Surrogate-model predictions

When the P_Al substitutional defect next to Te at a site normally held by O in θ-Al2O3 is calculated with estimated HSE06, the fixed-charge binding energy (q = +2) is 0.95 eV. We ran ML-predicted HSE06 on a nearest-neighbor pair of interstitial N and substitutional Re on the Hf sublattice in monoclinic HfO2 in P21/c (remark: shallow levels aren't counted) and found that its transition level above valence band (0/-1) is 3.45 eV. When B on C's site next to Sb on C's site in 3C-SiC is calculated with estimated HSE06, the binding energy for all-neutral constituents is 2.21 eV. When beryllium on the aluminum site next to tungsten replacing an aluminum atom in wurtzite AlN in P63mc is calculated with ML-estimated HSE06, the binding energy for Be_Al(-1) + W_Al(-1) → Be_Al–W_Al(-2) is -0.35 eV. We ran ML-predicted HSE06 on the Ge-on-Hf substitution and a single Se atom replacing O side by side in HfZrO4 in Pc (an ordered alloy) and found that its fixed-charge binding energy for Ge_Hf(0) + Se_O(+2) → Ge_Hf–Se_O(+2) is 1.38 eV. When substitutional K on the Ge site in the first coordination shell of As substituting for Ge in diamond-cubic Ge is calculated with ML-estimated HSE06 (remark: shallow levels aren't counted), the +1/0 thermodynamic level below the CBM is 0.69 eV.